Surrogate-model predictions

P63/mmc Nb2GaC(10-10) on Fm-3m ZrN(100) | ML-r²SCAN+rVV10 | interfacial work of separation 2.74 J m-2
Ccce AuSn4(001) on P-6m2 TaN(10-10) | ML-r²SCAN+rVV10 | interfacial work of separation 0.86 J m-2
CuAu-I-type MnPt(110) covered by tetragonal MoSi2(110) | ML-r²SCAN+rVV10 | interfacial work of separation 3.68 J m-2
Li3PO4(110) with a Ce(111) overlayer | ML-r²SCAN+rVV10 (remark: this method failed a lab check: a work of adhesion's change between two substrates) | interfacial work of separation 0.91 J m-2